Machine-learning estimates for known or invented materials.

compound  functional  remark  result
glassy GeAsSbSe (atomic ratio Ge:As:Sb:Se = 10:34:14:42)  ML-HSE06  a learned potential made the glass  estimated band gap excluding tail states 1.87 eV
glassy La<sub>20.7</sub>Mg<sub>16.5</sub>Ge<sub>5.1</sub>O<sub>57.7</sub>  ML-HSE06  a learned potential made the glass  estimated bandgap with tail states 4.79 eV
glassy Mg–Sc–O–N (36.1 at.% Mg, 13.3 at.% Sc, 39.4 at.% O and 11.1 at.% N)  ML-r²SCAN  a learned potential made the glass  estimated bandgap with tail states 2.56 eV
amorphous Y48Si39La13 oxide  ML-HSE06  a learned potential made the glass  estimated bandgap with tail states 5.59 eV
glassy GeSiSbSe (atomic ratio Ge:Si:Sb:Se = 30:31:10:29)  ML-r2SCAN+D3  a learned potential made the glass  estimated band gap excluding tail states 1.35 eV
amorphous Ge38Se16Ga7S39  ML-r2SCAN+D3  a learned potential made the glass  estimated band gap excluding tail states 1.78 eV
amorphous Al42Si30Mg28 oxide  ML-HSE06  a learned potential made the glass  estimated bandgap with tail states 5.27 eV
glassy GeTeSe (atomic ratio Ge:Te:Se = 32:29:39)  ML-HSE06  a learned potential made the glass  estimated band gap excluding tail states 1.64 eV
amorphous As68Ti32 oxynitride with 20% N  ML-HSE06  a learned potential made the glass  estimated bandgap with tail states 3.04 eV
amorphous Al53As47 oxynitride with 10% N  ML-r²SCAN  a learned potential made the glass  estimated bandgap with tail states 3.14 eV
glassy SiSe (atomic ratio Si:Se = 27:73)  ML-r2SCAN+D3  a learned potential made the glass  estimated band gap excluding tail states 2.21 eV
glassy Mg<sub>27.4</sub>Ge<sub>9.3</sub>Ta<sub>3.8</sub>La<sub>1.7</sub>O<sub>57.9</sub>  ML-HSE06  a learned potential made the glass  estimated bandgap with tail states 4.80 eV
glassy Al<sub>17.8</sub>Si<sub>14.2</sub>Ti<sub>4.4</sub>O<sub>63.7</sub>  ML-HSE06  a learned potential made the glass  estimated bandgap with tail states 4.48 eV
amorphous S57Y22Ta21 oxynitride with 25% N  ML-HSE06  a learned potential made the glass  estimated bandgap with tail states 3.70 eV
glassy Si<sub>23.6</sub>Mg<sub>7.7</sub>Al<sub>3.7</sub>La<sub>1.8</sub>O<sub>63.2</sub>  ML-HSE06  a learned potential made the glass  estimated bandgap with tail states 5.60 eV
glassy GeSiSe (atomic ratio Ge:Si:Se = 17:9:74)  ML-r2SCAN+D3  a learned potential made the glass  estimated band gap excluding tail states 1.84 eV